Gd2HgO4 (P-3m1), (20-21) surface
functional: ML-r²SCAN
ionisation energy: 5.7 eV

SrO (100) (Fm-3m) on InP (110) (F-43m)
functional: ML-r2SCAN+rVV10
remark: this method failed a lab check
ideal work of separation (W_sep): 0.6 J/m2